Estimates, from a fitted model

# ML-estimated smallest direct gap [electron-volts]; ML-estimated volume per atom [Å³ per atom]
H8PdN2Br6 is 2.42 16.6
Sc<sub>3</sub>Cd<sub>6</sub>P<sub>7</sub> is 1.28 21
orthorhombic MoS<sub>3</sub> (space group Pnma) is 1.59 19.7
Ce<sub>3</sub>WO<sub>7</sub> is 1.74 14.3
cubic Ca<sub>3.35</sub>Pr<sub>0.66</sub>Sb<sub>2.82</sub>As<sub>0.18</sub> (space group I-43d) is 0.99 30
Sn0.5In0.5Se is 0.93 26
Ga2CuS4 is 1.60 19.8
orthorhombic YAs<sub>3</sub>O<sub>9</sub> (space group C222<sub>1</sub>) is 5.62 13.6